Estimates from a network trained on simulations for possibly hypothetical materials (not simulated directly)

ML-r²SCAN gives monoclinic SrB2O2(OH)4 (space group C2/c) an isochoric specific heat at 298 K of 0.776 J/(g K).
ML-r²SCAN gives orthorhombic LiNb3ZnGe2Os2O17 (space group C222) an isochoric specific heat at 298 K of 0.415 J/(g K).
ML-r²SCAN predicts that monoclinic ScGeF7 (space group P21) has an isochoric specific heat at 298 K of 0.723 J/(g K).
ML-r²SCAN predicts that Ba2WAuO4 (space group P4/mmm) has an isochoric specific heat at 298 K of 0.232 J/(g K).
ML-r²SCAN gives Li4CaAs2 (space group R-3m) an isochoric specific heat at 298 K of 0.698 J/(g K).
ML-r²SCAN predicts that orthorhombic K14Zr7SiSn3O26 (space group Pnma) has an isochoric specific heat at 298 K of 0.532 J/(g K).
ML-r2SCAN+rVV10 predicts that monoclinic GaIn2AlS6 (space group C2/c) has an isochoric specific heat at 298 K of 0.430 J/(g K).
ML-r2SCAN+rVV10 predicts that orthorhombic CsBaVSe4 (space group Pnma) has an isochoric specific heat at 298 K of 0.261 J/(g K).
ML-r2SCAN+U gives CaLuVF6 (space group C2) an isochoric specific heat at 298 K of 0.518 J/(g K).
ML-r²SCAN predicts that monoclinic Cd2Al2S5 (space group P21) has an isochoric specific heat at 298 K of 0.448 J/(g K).
ML-r²SCAN predicts that K5In4Si4O16F (space group I-4) has an isochoric specific heat at 298 K of 0.536 J/(g K).
ML-r²SCAN predicts that tetragonal TaGeSe (space group P4/nmm) has an isochoric specific heat at 298 K of 0.211 J/(g K).
ML-r2SCAN+rVV10 gives CuGeMnSnSe4 (space group I-4) an isochoric specific heat at 298 K of 0.306 J/(g K).
ML-r²SCAN predicts that LaCr2Al20 (space group Fd-3m) has an isochoric specific heat at 298 K of 0.654 J/(g K).
ML-r2SCAN+rVV10 gives RaTe (space group Pnma) an isochoric specific heat at 298 K of 0.145 J/(g K).
ML-r²SCAN gives orthorhombic Hg2CuF6 (space group Cmce) an isochoric specific heat at 298 K of 0.344 J/(g K).
ML-r2SCAN+rVV10 predicts that orthorhombic Sr2MnZrSe5 (space group Cmc21) has an isochoric specific heat at 298 K of 0.300 J/(g K).
ML-r2SCAN+rVV10 predicts that tetragonal Hg4BeTe5 (space group I-4) has an isochoric specific heat at 298 K of 0.163 J/(g K).
ML-r²SCAN predicts that orthorhombic Na2AgPS4 (space group Pmn21) has an isochoric specific heat at 298 K of 0.566 J/(g K).
ML-r²SCAN predicts that orthorhombic Cs3AsO4 (space group Pnma) has an isochoric specific heat at 298 K of 0.311 J/(g K).
ML-r²SCAN gives MnCoSn (space group F-43m) an isochoric specific heat at 298 K of 0.304 J/(g K).
ML-r²SCAN gives monoclinic Sc2Mn3Si (space group C2) an isochoric specific heat at 298 K of 0.487 J/(g K).
ML-r²SCAN gives monoclinic TiNb3C3 (space group Cm) an isochoric specific heat at 298 K of 0.355 J/(g K).
ML-r²SCAN gives rhombohedral Zn9Ge8Ta2O30 (space group R-3) an isochoric specific heat at 298 K of 0.453 J/(g K).